Machine-learning estimates, not calculations

Calculations on NbPd3(101)/InBO3(10-11) with surrogate r2SCAN+rVV10 (remark: this method failed a lab check: work of separation) yield a separation work of 2.82 J/m2.

With surrogate r2SCAN+rVV10, we obtain for VIr3(111)/AlN(0001)A (remark: this method failed a lab check: work of separation) a separation work of 3.21 J/m2.

Calculations on Co2FeAl(100)/Al(110) with surrogate r2SCAN+rVV10 yield a separation work of 4.68 J/m2.

With surrogate r2SCAN+rVV10, we obtain for HfC(100)/Ni3Sn4(001) a separation work of 1.63 J/m2.

With surrogate r2SCAN+rVV10, we obtain for PdCoO2(0001)/V3Sn(100) a separation work of 5.04 J/m2.

With surrogate r2SCAN+rVV10, we obtain for Ca3WO6(010)/CdTe(110) a separation work of 0.52 J/m2.

With surrogate r2SCAN+rVV10, we obtain for Nb(110)/Cu2ZnGeS4(110) (remark: this method failed a lab check: work of separation) a separation work of 2.03 J/m2.

Calculations on Fm-3m KF(100) on R-3m CuAlO2(01-12) with surrogate r2SCAN+rVV10 yield a separation work of 0.61 J/m2.

With surrogate r2SCAN+rVV10, we obtain for NbSe2(0001)/Pd3P2S8(0001) (remark: this method failed a lab check: work of separation) a separation work of 0.15 J/m2.

With surrogate r2SCAN+rVV10, we obtain for Na(100)/TiB2(10-11) a separation work of 1.25 J/m2.

With surrogate r2SCAN+rVV10, we obtain for Cu15Si4(100)/Pt(100) a separation work of 4.71 J/m2.

With surrogate r2SCAN+rVV10, we obtain for FeNi3(100)/Au(111) a separation work of 3.54 J/m2.